Estimates for ideal, clean interfaces

Crystal  Theory  Remark  Work of separation [J/m²]
film of rhombohedral Ni3Se2 (01-12) on C15 YPt2 (100)  estimated r2SCAN+rVV10  -  2.48
I4/mcm BaTe2(112) on R-3m RbPrSe2(10-11)  estimated r2SCAN+rVV10  -  0.45
film of cubic ScPd3 (111) on wurtzite-derived Zn2PN3 (100)  estimated r2SCAN+rVV10  this method failed a lab check: work of separation  1.85
film of orthorhombic Nb5B6 (010) on cubic Ir (100)  estimated r2SCAN+rVV10  -  6.05
film of D03 LaMg3 (110) on cubic SrO (100)  estimated r2SCAN+rVV10  this method failed a lab check: work of separation  0.77
film of cubic LiZn (100) on tetragonal Mo3B2 (201)  estimated r2SCAN+rVV10  -  2.74
film of cubic YZn (100) on orthorhombic Y3TaO7 (010)  estimated r2SCAN+rVV10  this method failed a lab check: work of separation  1.49
film of tetragonal Ta2B (101) on trigonal Sb2Te (0001)  estimated r2SCAN+rVV10  -  2.42